Surrogate-model predictions

cubic diamond (C), Mg on C's site next to Pd on C's site / estimated HSE06 (remark: shallow levels aren't counted) / transition level for +2/+1 relative to the VBM 0.32 eV
hafnon, HfSiO4, single La atom replacing Hf in the first coordination shell of the Hf vacancy / ML-estimated HSE06 / E_B (neutral) 1.35 eV